Machine-learning estimates for real and hypothetical materials

We ran ML-r2SCAN+rVV10 on Hg2I4InO18Sb3 (space group P-1, #2) and found that its predicted band gap is 2.57 eV.
We ran ML-r2SCAN, from the Fermi surface on Ni6Re2Tc (space group Cmmm, #65) and found that its mean plasma frequency is 3.88 eV.
When HoTa3Y2 (space group P63/mmc, #194) is calculated with ML-r2SCAN (remark: 4f levels left out), the predicted band gap is 0.00 eV.
We ran ML-HSE06+SOC on the interface of AlSb with In0.125Al0.875As0.125Sb0.875 grown on InAs(001) (remark: this method failed a lab check) and found that its electron barrier from the first layer into the second is 0.00 eV.
When amorphous Si0.7Al0.3OxNy (N/(N+O) = 0.26) is calculated with ML-HSE06 (remark: a learned potential made the glass), the predicted gap with tail states is 4.80 eV.
When TmOI(001) (P4/nmm) covered by Au2O3(110) (Fdd2) is calculated with ML-r2SCAN+rVV10 with HSE06 band edges (remark: 4f levels left out), the valence offset (film less substrate) is 0.24 eV.
When Pd3Rh3V2 (space group Cmmm, #65) is calculated with ML-PBEsol, the formation energy is -0.28 eV/atom.
We ran ML-RPBE on As2BeMn2(100) surface (space group I-42d, #122) and found that its adsorption energy of H by RPBE is 0.24 eV.
When a substitutional Si impurity at the O site in HfO3Ra (space group Pm-3m, #221) is calculated with ML-HSE06 (remark: further charges may be stable), the transition level above valence band (0/-1) is 3.49 eV.
When a Mn3Pt gate on a-Al2O3, with 7 O/nm² at the interface is calculated with ML-r2SCAN (remark: a learned potential made the glass; this method failed a lab check), the effective work function is 5.58 eV.
When Nb6Zr(01-12) surface (space group R-3, #148) is calculated with ML-RPBE, the adsorption energy of H by RPBE is -0.83 eV.
We ran an ML model of a dielectric-dependent hybrid+SOC on PbHfO3/K0.5Ag0.5Ta0.75Nb0.25O3 on KNbO3(001) (remark: this method failed a lab check) and found that its hole barrier from the first layer into the second is 0.56 eV.
We ran ML-r2SCAN on Cu4Mo3P6Rb (space group P-43m, #215) and found that its shear modulus is 39.5 GPa.
We ran ML-r2SCAN on CuGa3Y2(11-20) surface (space group P3m1, #156) and found that its surface energy is 1.37 J/m2.
We ran ML-r2SCAN on GaNiTa (space group P31m, #157) and found that its plasma frequency is 1.17 eV.
We ran ML-HSE06+SOC on the interface of In0.875Ga0.125As0.875Sb0.125 with GaSb grown on GaSb(110) (remark: this method failed a lab check) and found that its hole barrier from the first layer into the second is -0.46 eV.
When Sr3Fe5O9 (space group Cmcm) is calculated with ML-r2SCAN+U+rVV10, the bulk modulus is 137 GPa.
We ran ML-r2SCAN+rVV10 with HSE06 band edges on a Ho(10-10) (P63/mmc) contact on BaTiO3(100) (P4mm), fit 2 (remark: this method failed a lab check; 4f levels left out) and found that its electron barrier is 0.03 eV.
When AgFeMnO4 (space group P2/m, #10) is calculated with ML-PBEsol+U (remark: without LO-TO splitting), the highest zone-center phonon frequency is 646 cm-1.
When a-P0.6B0.4O2.1/4H-SiC is calculated with ML-r2SCAN with hybrid band edges (remark: a learned potential made the glass; this method failed a lab check), the electron barrier is 4.61 eV.
We ran ML-r2SCAN+rVV10 with HSE06 band edges on SrTiO3(110) (Pm-3m) covered by ZnO(10-10) (P63mc) and found that its valence offset (film less substrate) is 0.28 eV.
We ran ML-r2SCAN on a pair of Mg_Ni and Ni_Mg antisite defects in MgNi5P (space group P4/mmm, #123) (charge: 0) and found that its energy to exchange two nearby atoms is 1.27 eV.
We ran ML-r2SCAN on C3Hf4N (space group Pm-3m, #221) and found that its mean linear thermal expansion at 300 K is 5.7 ppm/K.
When Ba5Mn4Nd8O21 (space group I4/m, #87) is calculated with ML-r2SCAN+U, with HSE06's ε∞, the static dielectric constant is 25.6.